Surrogate-model predictions for known or invented materials (not simulated directly):

compound & functional & remark & work of separation [J/m²] \\
\hline
film of MgF2(100) on NaHoS2(0001) & ML-r²SCAN+rVV10 & this method failed a lab check & 0.22 \\
film of cubic ZnS(110) on Ba2ZnBi2(010) & ML-r²SCAN+rVV10 & this method failed a lab check & 0.55 \\
film of NiAl(110) on CsPbCl3(110) & ML-r²SCAN+rVV10 & this method failed a lab check & 0.49 \\
film of MgAl2O4(100) on InSb(110) & ML-r²SCAN+rVV10 & this method failed a lab check & 1.03 \\
film of LiI(100) on GeSe(100), fit 2 & ML-r²SCAN+rVV10 & this method failed a lab check & 0.29 \\
Im-3m W(100) on Fm-3m PbSe(100), fit 2 & ML-r²SCAN+rVV10 & this method failed a lab check & 2.58 \\
film of SrMg2Bi2(0001) on AlN(10-10), fit 2 & ML-r²SCAN+rVV10 & this method failed a lab check & 1.37 \\
P4/nmm BaHCl(001) on Fm-3m PbF2(111) & ML-r²SCAN+rVV10 & this method failed a lab check & 0.47 \\
film of Ca2GeO4(100) on CaWO4(001) & ML-r²SCAN+rVV10 & this method failed a lab check & 0.95 \\
film of LaCu2(10-10) on CuInSe2(110) & ML-r²SCAN+rVV10 & this method failed a lab check & 1.92 \\
P42/mnm V8N(100) on Pmn21 Ag3PS4(100) & ML-r²SCAN+rVV10 & this method failed a lab check & 3.47 \\
film of TiS3(101) on 4H SiC(10-10) & ML-r²SCAN+rVV10 & this method failed a lab check & 1.55 \\
film of Pt2B(0001) on BeS(100) & ML-r²SCAN+rVV10 & this method failed a lab check & 1.69 \\
Pnma NiSi(011) on Fm-3m KH(100) & ML-r²SCAN+rVV10 & this method failed a lab check & 1.03 \\
Fm-3m NaCl(100) on Fd-3m ZnGa2O4(100) & ML-r²SCAN+rVV10 & this method failed a lab check & 0.80 \\
Fm-3m LaSe(100) on Pm-3m ThRh3(100) & ML-r²SCAN+rVV10 & this method failed a lab check & 3.16 \\
film of VN(100) on NiPS3(001) & ML-r²SCAN+rVV10 & this method failed a lab check & 0.61 \\
film of FeCo(110) on hexagonal NbN(10-10) & ML-r²SCAN+rVV10 & this method failed a lab check & 3.12 \\
film of V3Sb(110) on In4Te3(010) & ML-r²SCAN+rVV10 & this method failed a lab check & 2.79 \\
P6322 Ni3N(0001) on Fd-3m LaRu2(111) & ML-r²SCAN+rVV10 & this method failed a lab check & 3.18 \\
film of NdOCl(001) on rhombohedral GeTe(11-20) & ML-r²SCAN+rVV10 & this method failed a lab check & 0.25 \\
film of Ti3B4(001) on hexagonal ZnS(0001)A [4H polytype] & ML-r²SCAN+rVV10 & this method failed a lab check & 2.10 \\
film of tetragonal BaTiO3(110) on triclinic HfZrO4(001) [baddeleyite (001)] & ML-r²SCAN+rVV10 & this method failed a lab check & 2.19 \\
film of Ca2Ge(100) on InGaAs2(100) [zincblende (110)] & ML-r²SCAN+rVV10 & this method failed a lab check & 1.31 \\
Im-3m Li(110) on R-3m KNdTe2(0001) & ML-r²SCAN+rVV10 & this method failed a lab check & 0.19 \\
P63/mmc Sc2O2S(0001) on Pnma SrTa2O6(101) & ML-r²SCAN+rVV10 & this method failed a lab check & 0.86 \\
film of RbBr(110) on SrNb2O6(010) & ML-r²SCAN+rVV10 & this method failed a lab check & 0.50 \\
film of MgO2H2(0001) on Sr2ZnN2(110), fit 3 & ML-r²SCAN+rVV10 & this method failed a lab check & 0.69 \\
P41212 TeO2(101) on R-3c AlF3(10-11), fit 2 & ML-r²SCAN+rVV10 & this method failed a lab check & 0.95 \\
film of MgTe(10-10) on cubic ZnS(110) & ML-r²SCAN+rVV10 & this method failed a lab check & 0.37 \\
film of cubic GaN(110) on ZrN(100) & ML-r²SCAN+rVV10 & this method failed a lab check & 2.14 \\
film of In2O3(100) on Si(100) & ML-r²SCAN+rVV10 & this method failed a lab check & 2.58 \\